Estimates, from a fitted model

# ML-estimated thermal conductivity [W/mK]; ML-estimated atomic volume [Å³]; ML-estimated melting temperature [K]
Hg6TlTe4I5 is 0.297, 35, 709
CoAlAg2S4 is 0.93, 21, 1244
MgZn is 68, 17.9, 830
Ni2Ce7Te2 is 1.08, 29, 1206
Zr0.28Ho0.84Ir0.98Sb0.9 is 5.2, 21, 2072
Hg2Cr2CdS6 is 0.93, 20, 1228
Rb2Ag2SiS4 is 0.481, 26, 1061
Rb6Hf3CrOF19 is 1.18, 16.7, 1234